Formula & Symmetry & System & Functional & Remark & Result \\
\hline
orthorhombic As$_{2}$Fr$_{2}$Sn & Ibam, No. 72 & point defect As$_\text{Sn}$ & ML-r²SCAN+rVV10 with HSE06 band edges & further charges may be stable & (0/+) level relative to the valence band maximum 0.64 eV \\
rhombohedral F$_{6}$Mn$_{2}$NaV & R$\bar{3}$m, No. 166 & - & ML-r²SCAN+U & - & effective mass of a hole (m*$_{h}$) 19.9 mₑ \\
monoclinic PbS$_{27}$Zn$_{26}$ & Pm, No. 6 & - & ML-DFT (r2SCAN) & - & effective mass of electrons 0.29 mₑ \\
La0.5Bi0.5Al0.5Sc0.5O3/BaSn0.25Ge0.75O3 on SrTiO3(001) & - & - & an ML model of a dielectric-dependent hybrid + spin-orbit coupling & this method failed a lab check & conduction band offset (BaSn$_{0.25}$Ge$_{0.75}$O$_{3}$ relative to La$_{0.5}$Bi$_{0.5}$Al$_{0.5}$Sc$_{0.5}$O$_{3}$) -2.91 eV \\
RaCa2MgSi2O8 & P-3 & - & ML-DFT (r2SCAN) & - & effective mass of electrons 0.42 mₑ \\
a-Se-As-Ag (38 at.% As and 6 at.% Ag, balance Se) & - & - & ML-DFT (r2SCAN) & a learned potential made the glass & zero-frequency dielectric constant 14.5 \\
CrP$_{2}$/InAlP$_{2}$(110) Schottky contact & - & - & ML-DFT (r2SCAN) & - & γ$_{int}$ 1.37 J/m2 \\
(0001) rhombohedral NPd$_{2}$Ti$_{2}$ surface & R$\bar{3}$m, No. 166 & - & ML-DFT (r2SCAN) & - & WF 4.07 eV \\
hexagonal AsHgMg & P6$_{3}$/mmc, No. 194 & vacancy-mediated Mg self-diffusion, path: the easiest & ML-r²SCAN+rVV10 on a learned potential's paths & - & migration energy 0.80 eV \\
a-B$_{27.7}$Zr$_{9.2}$Si$_{5}$O$_{33.6}$N$_{24.4}$ & - & - & ML-DFT (r2SCAN) & a learned potential made the glass & zero-frequency dielectric constant 8.4 \\
triclinic Ag$_{3}$KSe$_{6}$Ti$_{2}$ & P1, No. 1 & - & ML-hybrid DFT (HSE06) & - & predicted bandgap energy 1.21 eV \\
orthorhombic ILaTe & Pnma, No. 62 & - & ML-DFT (r2SCAN) & - & effective mass of a hole (m*$_{h}$) 0.74 mₑ \\
Ni(001) on a Nb$_{2}$C(0001) substrate & - & - & ML-r²SCAN+rVV10 & this method failed a lab check & ideal work of separation 5.46 J/m2 \\
GaAsSb (Sb fraction 0.5)–InP heterointerface, pseudomorphic on InP(110) & - & - & ML-HSE06 + spin-orbit coupling & this method failed a lab check & valence band offset (GaAs$_{0.5}$Sb$_{0.5}$ relative to InP) 0.82 eV \\
tetragonal MgPPd$_{5}$ & P4/mmm, No. 123 & point defect V$_\text{P}^{×}$, P-rich & ML-DFT (r2SCAN) & - & formation energy E$_{f}$ 3.78 eV \\
monoclinic C$_{6}$H$_{16}$BrN & P2$_{1}$, No. 4 & - & ML-r²SCAN+rVV10 & - & effective mass of electrons 1.14 mₑ \\